Pb₃₅MnO₃₆ (R3̄) was studied in ML-r²SCAN, where its lead of parallel spins over the best other order equals 1 meV per magnetic atom.
RbNaLi₆Si₂O₈ (C2/m) was studied in ML-r²SCAN, where its r2SCAN gap without the coupling equals 5.56 eV.